# Learned estimates of DFT results for known or invented materials (not simulated directly)

At the ML-r2SCAN+rVV10 level, NiAl(110) on Ti-ended Ti2AlC(0001) (211 MAX structure) (remark: this method failed a lab check) shows a work of separation of 4.3 J m⁻².

At the ML-r2SCAN+rVV10 level, a Ta(110) coating on V-ended V₃Si(111) (remark: this method failed a lab check) shows a work of separation of 4.6 J m⁻².

According to ML-r2SCAN+rVV10, a TiAl(101) coating on C-ended Ti₃AlC(111) (remark: this method failed a lab check) has a work of separation of 4.5 J m⁻².

At the ML-r2SCAN+rVV10 level, a Ru(0001) coating on Sr-ended SrSnO₃(010) (remark: this method failed a lab check) shows a work of separation of 1.0 J m⁻².

At the ML-r2SCAN+rVV10 level, a Pd(001) coating on MoB₂(101̄4) (remark: this method failed a lab check) shows a work of separation of 4.1 J m⁻².

At the ML-r2SCAN+rVV10 level, a Cu₃Au(111) coating on Al-ended LiAlO₂(101) (remark: this method failed a lab check) shows a work of separation of 1.2 J m⁻².

According to ML-r2SCAN+rVV10, a Rh(111) coating on diamond-structured C(111) (remark: this method failed a lab check) has a work of separation of 2.6 J m⁻².

At the ML-r2SCAN+rVV10 level, a Sb(0001) coating on corundum-structured Al₂O₃(011̄2) (remark: this method failed a lab check) shows a work of separation of 0.4 J m⁻².

According to ML-r2SCAN+rVV10, Ba(110) on LiNbO3(11−20) (lithium niobate structure) (remark: this method failed a lab check) has a work of separation of 1.5 J m⁻².

At the ML-r2SCAN+rVV10 level, a Li(110) coating on rutile-structured TiO₂(110) (remark: this method failed a lab check) shows a work of separation of 2.5 J m⁻².

At the ML-r2SCAN+rVV10 level, a RuAl(110) coating on Pd₂Si(112̄1) (remark: this method failed a lab check) shows a work of separation of 3.6 J m⁻².

At the ML-r2SCAN+rVV10 level, a NiAl(110) coating on rutile-structured GeO₂(100) (remark: this method failed a lab check) shows a work of separation of 1.3 J m⁻².

According to ML-r2SCAN+rVV10, a Pb(111) coating on LaOCl(001) (remark: this method failed a lab check) has a work of separation of 0.3 J m⁻².

According to ML-r2SCAN+rVV10, a Mg(0001) coating on MoSi-ended Mo₃Si(001) (remark: this method failed a lab check) has a work of separation of 2.3 J m⁻².

According to ML-r2SCAN+rVV10, a Bi(0001) coating on C49-structured TiSi₂(001) (remark: this method failed a lab check) has a work of separation of 0.8 J m⁻².

At the ML-r2SCAN+rVV10 level, La(111) on ThO2(111) (fluorite structure) (remark: this method failed a lab check) shows a work of separation of 1.1 J m⁻².

At the ML-r2SCAN+rVV10 level, a TiN(001) coating on B-ended ScB₂(0001) (remark: this method failed a lab check) shows a work of separation of 3.3 J m⁻².

According to ML-r2SCAN+rVV10, RuAl(110) on CoSi(110) (FeSi structure) (remark: this method failed a lab check) has a work of separation of 3.8 J m⁻².

At the ML-r2SCAN+rVV10 level, Ta(110) on NbSi2(11−21) (C40 structure) (remark: this method failed a lab check) shows a work of separation of 4.5 J m⁻².

At the ML-r2SCAN+rVV10 level, a RuAl(110) coating on ZnWO₄(010) (remark: this method failed a lab check) shows a work of separation of 1.1 J m⁻².

At the ML-r2SCAN+rVV10 level, Pd(111) on TaN-ended Ta2N(11−21) (ε-Fe2N structure) (remark: this method failed a lab check) shows a work of separation of 4.6 J m⁻².

At the ML-r2SCAN+rVV10 level, a Cu(001) coating on C54-structured TiSi₂(010) (remark: this method failed a lab check) shows a work of separation of 3.1 J m⁻².

According to ML-r2SCAN+rVV10, NiAl(110) on BaO-ended BaSnO3(001) (cubic perovskite structure) (remark: this method failed a lab check) has a work of separation of 0.9 J m⁻².

According to ML-r2SCAN+rVV10, an Al₃Sc(111) coating on BeAl₂O₄(101) (remark: this method failed a lab check) has a work of separation of 1.4 J m⁻².